Estimates, from a fitted model

For each compound: ML-estimated highest Γ-point phonon frequency [cm^-1]; ML-estimated bulk modulus B [gigapascals]; ML-estimated volume per atom [Å³]; ML-estimated linear thermal expansion coefficient [10⁻⁶/K]
As1.64Mg2O7P0.36 | 1100 106 11.65 7.0
Rb2EuO3 | 540 52 20.0 19
BaTi0.73Au0.27O2.93 | 780 118 13.86 11
Rb2La2Hf3O10 | 750 118 15.21 9
Al4Lu2O9 | 900 193 10.45 7.2
S0.25Se0.75 | 340 13.8 26.6 30
CaCuBi0.9O0.1 | 260 54 23.4 18
NaHGeN2 | 2100 54 12.52 14
NaLa(WS4)2 | 490 37.0 24.0 13
EuIrTaO6 | 790 170 12.52 5.0
ordered Ba0.8Ca0.2Se | 170 42.4 33.6 15
Mg2V1.76As0.24O7 | 990 94 11.98 8
Ti6S11 | 370 47.4 19.01 17
HgAuF4 | 540 53 15.02 20
NiH4S2N2C2O2 | 3400 16.2 12.73 20
ZrO5 | 1200 52 13.39 14